Estimated by a model fitted to DFT

ML-r²SCAN+rVV10 predicts that Os(0001) on HfO2(110) (polar orthorhombic hafnia structure) (remark: this method failed a lab check: a work of adhesion's change between two substrates) has a work of separation of 1.93 J/m2.
ML-r²SCAN+rVV10 predicts that a Ba₅Nb₄O₁₅(0001)/LiNbO₂(0001) junction has a work of separation of 1.97 J/m2.
ML-r²SCAN+rVV10 gives I4/mmm NbGa3(001) on P63/mcm Ti5Si3(10-10) a work of separation of 3.61 J/m2.
ML-r²SCAN+rVV10 predicts that a Sr₂B₂O₅(001)/NaMgF₃(010) junction has a work of separation of 0.94 J/m2.
ML-r²SCAN+rVV10 gives a Ti₂O(0001)/SrAs(101̄0) junction (remark: this method failed a lab check: work of separation) a work of separation of 2.35 J/m2.
ML-r²SCAN+rVV10 gives the ZrSiO₄(101)/TiAl(101) interface (remark: this method failed a lab check: a work of adhesion's change between two substrates) a work of separation of 1.73 J/m2.
ML-r²SCAN+rVV10 predicts that an Au(110)/AlB2-type YSi₂(101̄1) junction has a work of separation of 2.24 J/m2.
ML-r²SCAN+rVV10 predicts that a NiSi(111)/Pb(111) junction has a work of separation of 2.07 J/m2.
ML-r²SCAN+rVV10 gives Im-3m Na(110) on P6222 NbGe2(10-10) a work of separation of 1.33 J/m2.
ML-r²SCAN+rVV10 gives the diamond-structured C(001)/Rh(001) interface (remark: this method failed its lab check) a work of separation of 4.01 J/m2.
ML-r²SCAN+rVV10 gives a Ta(110)/Ru(101̄0) junction a work of separation of 6.25 J/m2.
ML-r²SCAN+rVV10 predicts that Pm-3m VTc(110) on Fm-3m LaN(100) (remark: this method failed a lab check: work of separation) has a work of separation of 2.07 J/m2.
ML-r²SCAN+rVV10 gives a SiO₂(001) [I4̄2d]/Sr₃GeO(010) junction a work of separation of 3.34 J/m2.
ML-r²SCAN+rVV10 gives a MoGe₂(001)/LiI(100) junction (remark: this method failed a lab check: work of separation) a work of separation of 0.52 J/m2.
ML-r²SCAN+rVV10 gives La(111) on MoSi2(001) (molybdenum disilicide structure) (remark: this method has passed no lab check, and failed one on pairs that react) a work of separation of 3.33 J/m2.
ML-r²SCAN+rVV10 gives Zr(0001) on Nb-ended NbB2(0001) (aluminium diboride structure) (remark: this method has passed no lab check, and failed one on pairs that react) a work of separation of 4.58 J/m2.
ML-r²SCAN+rVV10 predicts that a TaSi₂(0001)/cubic CdS(100) junction (remark: this method failed a lab check: work of separation) has a work of separation of 1.77 J/m2.
ML-r²SCAN+rVV10 gives a Ti₅Te₄(110)/FePt(001) junction a work of separation of 2.18 J/m2.
ML-r²SCAN+rVV10 gives a TmAu(100)/NaHoS₂(101̄4) junction (remark: this method failed a lab check: work of separation) a work of separation of 1.63 J/m2.
ML-r²SCAN+rVV10 gives a PdCoO₂(011̄5)/TiRu(100) junction a work of separation of 4.8 J/m2.
ML-r²SCAN+rVV10 predicts that the Ti-ended CaTiO₃(010)/Ga(010) interface (remark: this method failed a lab check: a work of adhesion's change between two substrates) has a work of separation of 0.89 J/m2.
ML-r²SCAN+rVV10 predicts that P63/mmc V2GaC(0001) on P63/mmc Ti(10-11) has a work of separation of 4.85 J/m2.
ML-r²SCAN+rVV10 gives a DyH₂(111)/Nb₂B₃(010) junction a work of separation of 2.49 J/m2.
ML-r²SCAN+rVV10 gives a RuAl(100)/TiTc(111) junction a work of separation of 5.76 J/m2.